Estimates for ideal, clean interfaces

Crystal, Method, Work of separation W_sep [J/m2]
C2/m BaBiO3(111) on R3m CsGeI3(11-20), estimated r²SCAN+rVV10, 0.7
Gd2BiO2(101)/Hf5Te4(110), estimated r²SCAN+rVV10, 1.1
BaAgP(10-10)/GeS(100), estimated r²SCAN+rVV10, 0.6
LaRh(001)/Mo3B2(100), estimated r²SCAN+rVV10, 3.2
Pnma Co2Si(001) on P63/mmc Pm(0001), estimated r²SCAN+rVV10, 3.4
Na2Te(111)/Ca3VN3(010), estimated r²SCAN+rVV10, 0.8
CoSi2(111)/Ti3Al(0001), estimated r²SCAN+rVV10, 3.9
RuAl(100)/MoP2(010), estimated r²SCAN+rVV10, 4.9